Neural-network predictions for materials that may not exist:

Crystal & Method & Remark & Interfacial work of separation [J/m^2] \\
\hline
cubic YP(100) on an inverse perovskite K3AuO(110) substrate & ML-r2SCAN+rVV10 & this method failed a lab check & 0.5 \\
ferroelectric orthorhombic HfO2(100) on an oP10-CrB4(101) substrate & ML-r2SCAN+rVV10 & this method failed a lab check & 2.0 \\
cubic InP(110) on a tetragonal Bi2O2Se(103) substrate & ML-r2SCAN+rVV10 & this method failed a lab check & 0.8 \\
cubic BaMoO3(111) on an orthorhombic SrCO3(100) substrate & ML-r2SCAN+rVV10 & this method failed a lab check & 1.3 \\
hexagonal Cd(0001) on a tetragonal ZnP2(001) substrate & ML-r2SCAN+rVV10 & this method failed a lab check & 0.7 \\
I-42m Ag2BaGeS4(001) on P21/c BaO2H2(001), fit 2 & ML-r2SCAN+rVV10 & this method failed a lab check & 0.5 \\
Fm-3m LiF(100) on Fm-3m Pd(111) & ML-r2SCAN+rVV10 & this method failed a lab check & 0.6 \\
tetragonal Pd4Se(100) on an orthorhombic Cu2GeTe3(010) substrate & ML-r2SCAN+rVV10 & this method failed a lab check & 2.0 \\
trigonal Sc2C(0001) on an orthorhombic Ag2BaSnS4(010) substrate, coincidence cell 3 & ML-r2SCAN+rVV10 & this method failed a lab check & 2.6 \\
I-42d ZnSnSb2(110) on Fd-3m C(100) & ML-r2SCAN+rVV10 & this method failed a lab check & 2.4 \\
B2 ThTe(110) on a tetragonal CdGeAs2(100) substrate & ML-r2SCAN+rVV10 & this method failed a lab check & 1.6 \\
F-43m AlP(100) on Ibam SiS2(010) & ML-r2SCAN+rVV10 & this method failed a lab check & 0.4 \\
β-Co(100) on a cubic K2Se(110) substrate & ML-r2SCAN+rVV10 & this method failed a lab check & 0.9 \\
trigonal Cs2PtC2(10-10) on an orthorhombic Ca2SnO4(010) substrate & ML-r2SCAN+rVV10 & this method failed a lab check & 0.6 \\
P21/c La2SiO5(010) on P42/nmc HfO2(001) & ML-r2SCAN+rVV10 & this method failed a lab check & 1.3 \\
hexagonal Nb2GaC(0001) on a body-centered cubic Ra(100) substrate & ML-r2SCAN+rVV10 & this method failed a lab check & 1.6 \\
orthorhombic Rb2PtS2(011) on a tetragonal CuInS2(110) substrate & ML-r2SCAN+rVV10 & this method failed a lab check & 0.5 \\
cubic TiC(100) on a cubic Xe(100) substrate & ML-r2SCAN+rVV10 & this method failed a lab check & 0.2 \\
cubic ZrRu(110) on a hexagonal MoSe2(0001) substrate & ML-r2SCAN+rVV10 & this method failed a lab check & 1.4 \\
C2/m TiO(201) on F-43m ZnSe(110) & ML-r2SCAN+rVV10 & this method failed a lab check & 1.3 \\
P21/m Nb2Se3(10-1) on Pm-3m NbRh3(100) & ML-r2SCAN+rVV10 & this method failed a lab check & 2.0 \\
chalcopyrite AgAlTe2(101) on a tetragonal LaCuOSe(100) substrate & ML-r2SCAN+rVV10 & this method failed a lab check & 0.6 \\
fcc Cu(111) on a rhombohedral GeTe(11-20) substrate & ML-r2SCAN+rVV10 & this method failed a lab check & 1.5 \\
cubic HfW2(111) on a cubic PbS(100) substrate & ML-r2SCAN+rVV10 & this method failed a lab check & 3.0 \\